Surrogate-model predictions

## AlN, complex formed by Si on the Al site and As on the N site
ML-estimated HSE06 results
binding energy (positive if they attract) (As_N(+2) + Si_Al(+1) → As_N–Si_Al(+3)): -0.85 eV

## HfO2 (space group P21/c), Fe migration by the vacancy mechanism, monoclinic, on Hf's site, paired with a vacancy of Hf, charge -5
ML-predicted r2SCAN results
migration barrier: 2.45 eV

## 4H-SiC, complex formed by the H interstitial and Zn on the C site
estimated HSE06 results
binding energy (positive if they attract) (Zn_C(-2) + H_i(+1) → Zn_C–H_i(-1)): 2.4 eV

## ordered Hf0.5Zr0.5O2 (space group #7), complex formed by an O monovacancy and Mn on the Hf site, ordered mixed crystal
ML-estimated HSE06 results
binding energy (positive if they attract) (Mn_Hf(-2) + v_O(+1) → Mn_Hf–v_O(-1)): 1.13 eV